Machine-learning estimates for possibly hypothetical materials (not simulated directly).

Task: estimate the ML-r²SCAN+rVV10 result for a rhombohedral indium monoselenide (0001)/orthorhombic Sr2SnS4 (100) stack, fit 2 (remark: this method failed a lab check).
Answer: work of separation 0.3 J/m²

Task: estimate the ML-r²SCAN+rVV10 with HSE06 band edges result for the cubic calcium fluoride (111)/rhombohedral alumina (01-12) heterojunction.
Answer: valence offset (film less substrate) -2.5 eV

Task: estimate the ML-r²SCAN+rVV10 result for R-3m KBiS2(10-14) on Fd-3m C(100) (remark: this method failed a lab check).
Answer: work of separation 1.5 J/m²

Task: estimate the ML-r2SCAN result for Ag4Au5Al (No. 176).
Answer: phonon-limited resistivity at 300 K 7 μΩ cm

Q: What does ML-HSE06 give for interstitial Mn in MnZn2P2 (P-4m2) (remark: further charges may be stable)?
A: The transition level above valence band (+1/0) is 1.2 eV.

Q: What does ML-r2SCAN give for crystalline TiRuC2 on amorphous Al2O3 (remark: a learned potential made the glass)?
A: The unrelaxed work of separation is 1.1 J/m².

Task: estimate the ML-r²SCAN+D4 result for AlIrSe3 (No. 160).
Answer: shear modulus 27 GPa

Q: What does ML-r2SCAN give for CsInO2(001) (No. 122) (from the bulk band edges)?
A: The ionization energy is 4.7 eV.

Task: estimate the ML-RPBE result for ScHfN2(10-17) (No. 166).
Answer: adsorption energy of O by RPBE -1.4 eV

Q: What does ML-r²SCAN+rVV10 with HSE06 band edges give for fcc platinum (100)/cubic germanium telluride (100) (remark: this method failed a lab check)?
A: The electron barrier is 0.4 eV.

Task: estimate the ML-r²SCAN, with HSE06's ε∞ result for MnY2Se4 (No. 82).
Answer: static permittivity 18

Q: What does ML-r2SCAN give for Mo3Os on Ga2AsP(110)?
A: The interface energy is 1.2 J/m².

Task: estimate the ML-r2SCAN result for the Cu–Ni antisite pair in ZrNiCu (No. 189) (charge: 0).
Answer: energy to exchange two nearby atoms 0.3 eV

Task: estimate the ML-r2SCAN result for the (113) surface of La4Zn3Ge (P4/mmm).
Answer: work function 3.1 eV

Task: estimate the ML-r²SCAN+rVV10 result for Si0.46Ca0.27Al0.27O1.59 glass (remark: a learned potential made the glass).
Answer: formation energy -3.2 eV/atom

Task: estimate the ML-r2SCAN result for Na2CeCdSe4 (No. 10).
Answer: shear modulus 21 GPa

Q: What does ML-r²SCAN+rVV10 give for Nb0.32Na0.28Al0.28Si0.12O1.6 glass (remark: a learned potential made the glass)?
A: The density is 3.4 g/cm³.

Task: estimate the ML-r2SCAN result for Mg0.57Ti0.27Si0.16O1.43 glass (remark: a learned potential made the glass).
Answer: formation energy -3.0 eV/atom

Task: estimate the ML-r2SCAN result for Mg4CuIn(11-1) (No. 15).
Answer: surface energy 0.7 J/m2

Q: What does ML-r2SCAN give for Zn3Ta2O8 (No. 64)?
A: The hole mass is 2.5 m_e.

Task: estimate the ML-r²SCAN+rVV10 result for InAu4(001) (No. 69).
Answer: work function 4.8 eV

Task: estimate the ML-r²SCAN with HSE06 band edges result for a film of PdSn3 on aluminum arsenide (001) (remark: this method failed a lab check).
Answer: electron barrier 0.9 eV

Task: estimate the ML model of a dielectric-dependent hybrid + SOC result for CaZr0.5Hf0.5O3/KTa0.5Nb0.5O3, coherently strained to (001)-oriented BaTi0.25Ge0.75O3 (remark: this method failed a lab check).
Answer: electron barrier from the first layer into the second -2.8 eV

Task: estimate the ML-r²SCANh result for K2CdSnTeSeZn2 (No. 8).
Answer: predicted band gap 1.0 eV

Task: estimate the ML-r2SCAN result for KEuPO4 (No. 62) (temperature: 300).
Answer: mean lattice thermal conductivity with one isotope of each element at 300 K by the Boltzmann equation in r2SCAN 1.2 W/(m K)

Q: What does ML-r2SCAN give for Re2CN3 (P21) (remark: without LO-TO splitting)?
A: The top optical phonon is 1156 cm-1.

Task: estimate the ML-r²SCAN+rVV10 with HSE06 band edges result for P-3m1 PtSe2(0001) on P42/nmc HfO2(100) (remark: this method failed a lab check).
Answer: electron barrier 4.2 eV

Q: What does ML-r2SCAN give for Ti4TaRh5 (No. 164)?
A: The plasma frequency is 3.6 eV.

Q: What does ML-r²SCAN with HSE06 band edges give for a nitrogen-on-oxygen antisite in Ag3NSO3 (No. 161) (remark: further charges may be stable)?
A: The transition level above valence band (0/-1) is 1.1 eV.

Task: estimate the ML-r2SCAN result for crystalline Hf3WN4 on amorphous silica (remark: a learned potential made the glass; this method failed a lab check).
Answer: effective work function 4.7 eV

Task: estimate the ML-r2SCAN result for Ta4Nb2Sn6O21 (P2/c) (remark: without LO-TO splitting).
Answer: top optical phonon 916 cm-1

Task: estimate the ML-r2SCAN result for Co0.55Zr0.18Ge0.16B0.11 glass (remark: a learned potential made the glass).
Answer: density 7.9 g/cm³